Machine-learning estimates (not calculations)

Q: What does ML-r²SCAN with HSE06 band edges give for the RhIn/InGaAs₂(001) interface (remark: this method failed a lab check)?
A: The electron barrier is 0.00 eV.

Task: estimate the ML-r²SCAN with HSE06 band edges result for the V₃Ge/GaSb(110) interface (remark: this method failed a lab check).
Answer: electron barrier 0.31 eV

Q: What does ML-r²SCAN with HSE06 band edges give for the Zr₃Ga₂/4H-SiC(000-1) interface (remark: this method failed a lab check)?
A: The electron barrier is 1.37 eV.

Task: estimate the ML-r²SCAN with HSE06 band edges result for CuSe2 on AlN(0001) (remark: this method failed a lab check).
Answer: electron barrier 2.30 eV

Task: estimate the ML-r²SCAN with HSE06 band edges result for the WRh₃/Ge(110) interface (remark: this method failed a lab check).
Answer: electron barrier 0.60 eV

Task: estimate the ML-r²SCAN with HSE06 band edges result for the La₅Si₃/AlGaSb₂(001) interface (remark: this method failed a lab check).
Answer: electron barrier 0.14 eV

Task: estimate the ML-r²SCAN with HSE06 band edges result for the PdGa₅/CdS(10-10) interface (remark: this method failed a lab check).
Answer: electron barrier 0.16 eV

Q: What does ML-r²SCAN with HSE06 band edges give for the Rh₂Ge/AlAs(110) interface (remark: this method failed a lab check)?
A: The electron barrier is 0.86 eV.

Q: What does ML-r²SCAN with HSE06 band edges give for RhBi on InGaP2(110) (remark: this method failed a lab check)?
A: The electron barrier is 0.94 eV.

Task: estimate the ML-r²SCAN with HSE06 band edges result for the Sc₃In/ZnO(0001) interface (remark: this method failed a lab check).
Answer: electron barrier -0.18 eV

Task: estimate the ML-r²SCAN with HSE06 band edges result for the Er/3C-SiC(001) interface (remark: this method failed a lab check; 4f levels left out).
Answer: electron barrier 0.41 eV

Q: What does ML-r²SCAN with HSE06 band edges give for the Pd₃Pb/AlGaN₂(10-10) interface (remark: this method failed a lab check)?
A: The electron barrier is 2.33 eV.